{"formula": "orthorhombic CaBr2(110)/SiC(111)B [F-43m] heterojunction", "xc": "ML-r2SCAN+rVV10 with HSE06 band edges", "valence-band edge of CaBr2 above that of SiC [eV]": -1.57}
{"formula": "a-Se-Te-Ag (40 at.% Te and 11 at.% Ag, balance Se)", "xc": "ML-r2SCAN+rVV10", "remark": "a learned potential made the glass", "per-atom formation energy [eV/atom]": 0.09}
{"formula": "Fr2SrTlIn2As3", "sg": "P1", "xc": "ML-r2SCAN+rVV10", "remark": "without LO-TO splitting", "ω_max(Γ) [cm-1]": 205}
{"formula": "hexagonal Nb2AlC(0001)/monoclinic Te2O5(001)", "xc": "ML-r2SCAN+rVV10 with HSE06 band edges", "remark": "this method failed a lab check", "ΦBn [eV]": 0.71}
{"formula": "1L GaS supported on ZrTe2", "xc": "ML-r2SCAN+rVV10", "unrelaxed separation energy per unit area [J/m2]": 0.23}
{"formula": "Ru3Pb5Se7S4", "sg": "P-6", "xc": "ML-r2SCAN", "predicted energy gap [eV]": 0.00}
{"formula": "Sr6Al7O16", "sg": "I-43d", "case": "v_Sr migration, path: the easiest", "xc": "ML-r2SCAN on a learned potential's paths", "activation barrier for hopping [eV]": 1.70}
{"formula": "NiBi2 contact on InAs(001)", "xc": "ML-r2SCAN with HSE06 band edges", "remark": "this method failed a lab check", "ΦBn [eV]": -0.35}
{"formula": "amorphous Ga64In30Mo6 oxide", "xc": "ML-r2SCAN+rVV10", "remark": "a learned potential made the glass", "mass density [g/cm3]": 5.83}
{"formula": "AuNb2Te4", "sg": "C2/m", "case": "neutral missing gold atom, Au-rich", "xc": "ML-r2SCAN", "E_f [eV]": -0.04}
{"formula": "OsNiB", "sg": "P-62m", "case": "single Ni ↔ Os site swap, charge: 0", "xc": "ML-r2SCAN", "energy required to interchange two atoms on nearby lattice sites [eV]": 0.32}
{"formula": "interface between Ta(110) and SrF2(111)", "xc": "ML-r2SCAN+rVV10 with HSE06 band edges", "ΦBn [eV]": 2.54}
{"formula": "interface of AlSb with Zn0.4375Mg0.5625Se grown on In0.1875Al0.8125As0.1875Sb0.8125(001)", "xc": "ML-HSE06 + SOC", "remark": "this method failed a lab check", "valence-band edge of AlSb above that of Zn0.4375Mg0.5625Se [eV]": 1.49}
{"formula": "TbCo3Ge14Pt3", "sg": "P6/mmm", "xc": "ML-r2SCAN", "remark": "4f levels left out", "predicted energy gap [eV]": 0.00}
{"formula": "CdGa4As4Se", "sg": "Pmn21", "xc": "ML-HSE06", "predicted energy gap [eV]": 1.16}
{"formula": "BaGaGe", "sg": "P3m1", "case": "(01-12) slab", "xc": "ML-r2SCAN", "work function φ [eV]": 3.05}
{"formula": "Na6RhIn2", "sg": "R-3m", "case": "(10-11) slab", "xc": "ML-LDA", "work function φ [eV]": 2.71}
{"formula": "tetragonal TaP(101) on rock-salt LaBi(100)", "xc": "ML-r2SCAN+rVV10", "remark": "this method failed a lab check", "work of separation [J/m2]": 1.72}
{"formula": "a-Ag-S-Se (21 at.% S and 11 at.% Se, balance Ag)", "xc": "ML-r2SCAN+rVV10", "remark": "a learned potential made the glass", "Young's modulus of elasticity [GPa]": 42.6}
{"formula": "MgCd2Sb6", "sg": "F222", "xc": "ML-r2SCAN+rVV10", "electron effective mass m* [m_e]": 0.152}
{"formula": "BaMn3O4", "sg": "Pm-3n", "xc": "ML-r2SCAN", "shear modulus [GPa]": 51}
{"formula": "CuAl on GaAs(001)", "xc": "ML-r2SCAN", "interfacial energy [J/m2]": 1.04}
{"formula": "two-layer CaPS3", "xc": "ML-r2SCAN+rVV10", "remark": "this method failed a lab check", "work of separation [J/m2]": 0.203}
{"formula": "Hf14Tl2In7Ge8Te19", "sg": "P-3m1", "xc": "ML-r2SCAN+rVV10", "shear modulus [GPa]": 23.6}
{"formula": "Nb5Si3 on InAlP2(001)", "xc": "ML-r2SCAN with HSE06 band edges", "remark": "this method failed a lab check", "ΦBn [eV]": 1.04}
{"formula": "fcc Pt(110) on hexagonal VP(10-10)", "xc": "ML-r2SCAN+rVV10", "remark": "this method failed a lab check", "work of separation [J/m2]": 3.94}
{"formula": "VIO5", "sg": "Cc", "xc": "ML-HSE06", "formation energy [eV/atom]": -1.19}
{"formula": "AlPO4", "sg": "C2/m", "case": "(001) slab", "xc": "ML-r2SCAN+rVV10", "surface energy per unit area [J/m2]": 0.84}
{"formula": "interface of β-Al1.25In0.25Ga0.5O3 with β-In0.25Ga1.75O3 grown on β-Al0.5Ga1.5O3(010)", "xc": "an ML model of a dielectric-dependent hybrid + SOC", "remark": "this method failed a lab check", "valence-band edge of β-Al1.25In0.25Ga0.5O3 above that of β-In0.25Ga1.75O3 [eV]": -0.12}
{"formula": "LiMgAs", "sg": "Pnma", "xc": "ML-r2SCAN+rVV10", "κL (avg., isotopically pure, 300 K, r2SCAN-BTE) [W m⁻¹ K⁻¹]": 5.0}
{"formula": "Tb6CuBi2", "sg": "P-62m", "xc": "ML-r2SCAN+rVV10", "shear modulus [GPa]": 33.0}
{"formula": "IrSi contact on 6H-SiC(000-1)", "xc": "ML-r2SCAN with HSE06 band edges", "remark": "this method failed a lab check", "ΦBn [eV]": 1.35}